{"formula": "TlAg16Rh7Sc8O32", "sg": "No. 82", "xc": "ML-HSE06", "magnetic moment per atom [Bohr magnetons per atom]": 0.000}